A fitted model's guesses for possibly hypothetical materials (not simulated directly):

ML-r2SCAN+rVV10 predicts that monoclinic Y2SiO5(11-1) surface in C2/c (from the bulk band edges) has an ionization potential (IP) of 6.57 eV. ML-r2SCAN+rVV10 predicts that tetragonal Na2HgI4(110) surface in I-4 (from the bulk band edges) has an ionization potential (IP) of 6.58 eV. ML-r2SCAN predicts that the (24-1) surface of AgRuTeO6 in C2/c (from the bulk band edges) has an ionization potential (IP) of 6.31 eV. ML-r2SCAN+rVV10 predicts that orthorhombic ordered Mg2.5Zn0.5Sb2(110) surface in I2_12_12_1 (from the bulk band edges) has an ionization potential (IP) of 4.66 eV. ML-HSE06 predicts that monoclinic KPr(SeO4)2(100) surface in P2_1/c (from the bulk band edges) (remark: 4f levels left out) has an ionization potential (IP) of 8.36 eV. ML-r2SCAN predicts that the (100) surface of Bi3B5Te12 in C2/m (from the bulk band edges) has an ionization potential (IP) of 4.88 eV. ML-HSE06 predicts that the (311) surface of K2MgSiS4 in Fddd (from the bulk band edges) has an ionization potential (IP) of 5.95 eV. ML-r2SCAN+rVV10 gives monoclinic C5H4MgN2O5(100) surface in P2_1 (from the bulk band edges) an ionization potential (IP) of 6.74 eV. ML-HSE06 gives monoclinic ordered CdSi0.4Sn0.6F6(101) surface in P2_1 (from the bulk band edges) an ionization potential (IP) of 11.17 eV. ML-r2SCAN gives orthorhombic Ni3V2O8(111) surface in Pmna (from the bulk band edges) an ionization potential (IP) of 7.21 eV. ML-HSE06 gives triclinic Mg2Fe3O8(-111) surface in P-1 (from the bulk band edges) an ionization potential (IP) of 7.69 eV. ML-HSE06 gives orthorhombic Na2AsTe2(110) surface in P2_12_12_1 (from the bulk band edges) an ionization potential (IP) of 4.96 eV. ML-HSE06 gives the (001) surface of Ca2CdO3 in C2/c (from the bulk band edges) an ionization potential (IP) of 5.42 eV. ML-HSE06 predicts that the (001) surface of Li8Bi2PtO10 in C2/m (from the bulk band edges) has an ionization potential (IP) of 5.73 eV. ML-r2SCAN predicts that LT-ZrMo2O8(110) surface (from the bulk band edges) has an ionization potential (IP) of 9.60 eV. ML-HSE06 gives tetragonal Cu6Fe2SiS8(110) surface in P-4m2 (from the bulk band edges) an ionization potential (IP) of 6.02 eV. ML-HSE06 gives monoclinic HDyP4O12(001) surface in C2/c (from the bulk band edges) (remark: 4f levels left out) an ionization potential (IP) of 9.52 eV. ML-HSE06 gives monoclinic BiY3S6(001) surface in P2_1/m (from the bulk band edges) an ionization potential (IP) of 5.88 eV. ML-r2SCAN predicts that orthorhombic FrK3S2(110) surface in Pmc2_1 (from the bulk band edges) has an ionization potential (IP) of 3.00 eV. ML-HSE06 gives the (11-20) surface of Ga5O6N in P63mc (from the bulk band edges) an ionization potential (IP) of 7.61 eV. ML-r2SCAN+rVV10 gives monoclinic Na3Mn3BiAs2(102) surface in P2_1 (from the bulk band edges) an ionization potential (IP) of 3.51 eV. ML-HSE06 gives the (10-10) surface of Rb6MgS4 in P63mc (from the bulk band edges) an ionization potential (IP) of 3.12 eV. ML-r2SCAN gives orthorhombic Li6Be5SiO10(001) surface in Ibam (from the bulk band edges) an ionization potential (IP) of 5.83 eV. ML-r2SCAN predicts that the (111) surface of SrNi2O3 in Cmmm (from the bulk band edges) has an ionization potential (IP) of 4.05 eV. ML-r2SCAN predicts that trigonal Lu2WO6(01-11) surface in P321 (from the bulk band edges) has an ionization potential (IP) of 7.38 eV. ML-HSE06 gives orthorhombic SrZn2As2(010) surface in Pmn2_1 (from the bulk band edges) an ionization potential (IP) of 3.84 eV. ML-HSE06 gives monoclinic Rb2Na2IrO4(11-1) surface in P2_1/c (from the bulk band edges) an ionization potential (IP) of 3.27 eV. ML-r2SCAN gives triclinic La4Ta2O11(100) surface in P-1 (from the bulk band edges) an ionization potential (IP) of 5.19 eV. ML-HSE06 gives monoclinic AlSiSe3(201) surface in C2/m (from the bulk band edges) an ionization potential (IP) of 6.26 eV. ML-r2SCAN gives triclinic Y8In7SbO24(-113) surface in P-1 (from the bulk band edges) an ionization potential (IP) of 4.89 eV. ML-r2SCAN+U predicts that tetragonal CuCrTiO4(110) surface in P4_122 (from the bulk band edges) has an ionization potential (IP) of 4.84 eV. ML-r2SCAN predicts that monoclinic CaWO4(11-1) surface in P2_1/c (from the bulk band edges) has an ionization potential (IP) of 7.51 eV.